ML-r2SCAN+rVV10 gives PuOTe(001) in No. 129 an IP of 5.4 eV.
ML-r2SCAN+rVV10 predicts that the (110) surface of MgSb2S4 in Pbam has an IP of 5.6 eV.
ML-r2SCAN+rVV10 predicts that NbRbTe₃(011) in No. 19 has an IP of 4.6 eV.
ML-r2SCAN meta-GGA predicts that the (110) surface of ZnTa2N4 in Pmn21 has an IP of 5.7 eV.
ML-r2SCAN meta-GGA predicts that GaScSrGeO₆(113̄) in No. 14 has an IP of 6.4 eV.
ML-r2SCAN meta-GGA gives the (011) surface of NaYbP2O7 in P21/c an IP of 6.5 eV.
ML-r2SCAN meta-GGA gives Ti₂CaO₅(021) in No. 63 an IP of 6.3 eV.
ML-r2SCAN+rVV10 predicts that the (101) surface of LiHgPS4 in I-4 has an IP of 6.2 eV.
ML-r2SCAN meta-GGA predicts that AlAs₂O₆(202̄1) in No. 173 has an IP of 7.4 eV.
ML-r2SCAN+rVV10 gives ordered Zn₀.₅Cd₀.₅Te(001) in No. 115 an IP of 5.4 eV.
ML-r2SCAN meta-GGA predicts that Bi₃Ca₂Sr₂K₃F₂₀(010) in No. 35 has an IP of 7.1 eV.
ML-r2SCAN meta-GGA gives Al₂BP₃O₁₂(101̄0) in No. 176 an IP of 8.2 eV.
ML-r2SCAN+rVV10 predicts that the (111) surface of MgCdSb4 in C2221 has an IP of 4.7 eV.
ML-r2SCAN+rVV10 predicts that NbS₂F₂(001) in No. 2 has an IP of 5.7 eV.
ML-r2SCAN+U gives Zn₄CuO₅(001) in No. 58 an IP of 5.5 eV.
ML-r2SCAN meta-GGA predicts that the (010) surface of AgMo3F12 in P21/c has an IP of 6.0 eV.
ML-r2SCAN meta-GGA gives WNdN₃(112̄0) in No. 161 (remark: 4f levels left out) an IP of 5.6 eV.
ML-r2SCAN meta-GGA gives Ga₂BaSiN₄(102) in No. 121 an IP of 3.8 eV.
ML-r2SCAN+rVV10 predicts that the (111) surface of Rb2Na3TlCd3Te6 in P1 has an IP of 4.2 eV.
ML-r2SCAN+rVV10 gives Zn₃CdSb₂Te₃(021) in No. 17 an IP of 5.1 eV.
ML-r2SCAN meta-GGA predicts that the (101) surface of Ba2Al4Si2Se3N4O3 in P-1 has an IP of 5.0 eV.
ML-DFT-LDA gives Li₂La₂POsO₉(010) in No. 44 an IP of 4.9 eV.
ML-r2SCAN+D4 predicts that AlCa₂NaSe₄(010) in No. 31 has an IP of 5.3 eV.
ML-r2SCAN meta-GGA gives the (121) surface of Ag2InBTe4 in I-4 an IP of 5.2 eV.